Approximate values from a learned model for real and hypothetical materials (not first-principles results)

BaAg<sub>2</sub>GeS<sub>4</sub>(001) slab in I222, No. 23, from the bulk band edges by ML-r²SCAN → valence band maximum below the vacuum level 4.82 eV
Rb<sub>2</sub>YAcSe<sub>4</sub>(10-1) slab in P2/m, No. 10, from the bulk band edges by ML-HSE06 → valence band maximum below the vacuum level 5.01 eV
calcium magnesium dioxide(21-34) slab in R-3m, No. 166, from the bulk band edges by ML-r2SCAN+U → valence band maximum below the vacuum level 4.63 eV
La3Gd3Ag2O10 in Pmma, (001) surface, from the bulk band edges by ML-HSE06 → valence band maximum below the vacuum level 5.22 eV
magnesium monoxide(0001) slab in P6<sub>3</sub>/m, No. 176, from the bulk band edges by ML-HSE06 → valence band maximum below the vacuum level 6.78 eV
gallium orthotantalate(010) slab in C2/m, No. 12, from the bulk band edges by ML-HSE06 → valence band maximum below the vacuum level 8.29 eV
K<sub>4</sub>IrO<sub>4</sub>(101) slab in P-1, No. 2, from the bulk band edges by ML-HSE06 → valence band maximum below the vacuum level 3.03 eV
CaLaInS<sub>4</sub>(011) slab in P2<sub>1</sub>/m, No. 11, from the bulk band edges by ML-r2SCAN+rVV10 → valence band maximum below the vacuum level 5.35 eV
C<sub>11</sub>H<sub>10</sub>Cl<sub>2</sub>BiIN<sub>2</sub>S<sub>2</sub>(010) slab in P-1, No. 2, from the bulk band edges by ML-r2SCAN+rVV10 → valence band maximum below the vacuum level 6.12 eV
germanium(II) sulfide(001) slab in Cmcm, No. 63, from the bulk band edges by ML-HSE06 → valence band maximum below the vacuum level 5.08 eV
Sr<sub>2</sub>MgB<sub>6</sub>O<sub>12</sub>(10-17) slab in R-3, No. 148, from the bulk band edges by ML-HSE06 → valence band maximum below the vacuum level 7.89 eV
K<sub>2</sub>HfSe<sub>3</sub>(110) slab in P-1, No. 2, from the bulk band edges by ML-HSE06 → valence band maximum below the vacuum level 4.52 eV
Ge<sub>4</sub>TeS<sub>3</sub>(11-20) slab in R3m, No. 160, from the bulk band edges by ML-HSE06 → valence band maximum below the vacuum level 4.67 eV
Cu<sub>2</sub>BaPbTe<sub>3</sub>S(010) slab in Cm, No. 8, from the bulk band edges by ML-HSE06 → valence band maximum below the vacuum level 4.91 eV
Pb2WO5 in Cc, (221) surface, from the bulk band edges by ML-HSE06 → valence band maximum below the vacuum level 6.91 eV
Gd<sub>3</sub>YO<sub>6</sub>(01-15) slab in R-3, No. 148, from the bulk band edges by ML-HSE06 → valence band maximum below the vacuum level 5.98 eV
GaAs<sub>3</sub>O<sub>9</sub>(010) slab in P2<sub>1</sub>/c, No. 14, from the bulk band edges by ML-HSE06 → valence band maximum below the vacuum level 10.83 eV
HfSe<sub>2</sub>S(110) slab in C2/c, No. 15, from the bulk band edges by ML-HSE06 → valence band maximum below the vacuum level 5.78 eV
PSe<sub>2</sub>(10-2) slab in P2<sub>1</sub>, No. 4, from the bulk band edges by ML-HSE06 → valence band maximum below the vacuum level 5.75 eV
Al<sub>5</sub>GeO<sub>2</sub>N<sub>5</sub>(101) slab in P2<sub>1</sub>2<sub>1</sub>2<sub>1</sub>, No. 19, from the bulk band edges by ML-HSE06 → valence band maximum below the vacuum level 6.92 eV
yttrium orthoscandate(10-10) slab in P6<sub>3</sub>/mmc, No. 194, from the bulk band edges by ML-HSE06 → valence band maximum below the vacuum level 6.43 eV
Cd5SrO6 in C2/m, (010) surface, from the bulk band edges by ML-HSE06 → valence band maximum below the vacuum level 5.52 eV
barium zinc fluoride(101) slab in I4<sub>1</sub>/a, No. 88, from the bulk band edges by ML-r²SCAN → valence band maximum below the vacuum level 7.65 eV
RaTa2V2O11 in R-3m, (0001) surface, from the bulk band edges by ML-r²SCAN → valence band maximum below the vacuum level 5.61 eV
SrAs<sub>2</sub>S<sub>4</sub>(110) slab in Cc, No. 9, from the bulk band edges by ML-r2SCAN+rVV10 → valence band maximum below the vacuum level 5.82 eV
MgBe2Zn6Cd3Se12 in P-1, (011) surface, from the bulk band edges by ML-HSE06 → valence band maximum below the vacuum level 6.35 eV
hafnium(IV) oxide(100) slab in Pmn2<sub>1</sub>, No. 31, from the bulk band edges by ML-r²SCAN → valence band maximum below the vacuum level 7.90 eV
BaMg7Te8 in F-43m, (100) surface, from the bulk band edges by ML-r2SCAN+rVV10 → valence band maximum below the vacuum level 5.85 eV
Sr5Pu3O12 in Amm2, (001) surface, from the bulk band edges by ML-HSE06 → valence band maximum below the vacuum level 3.78 eV
CuGe<sub>2</sub>O<sub>5</sub>(001) slab in Cmcm, No. 63, from the bulk band edges by ML-r²SCAN → valence band maximum below the vacuum level 7.16 eV
MnAs<sub>2</sub>(100) slab in I4<sub>1</sub>22, No. 98, from the bulk band edges by ML-HSE06 → valence band maximum below the vacuum level 5.29 eV
gallium sesquiselenide(10-10) slab in P6<sub>1</sub>, No. 169, from the bulk band edges by ML-r2SCAN+rVV10 → valence band maximum below the vacuum level 5.78 eV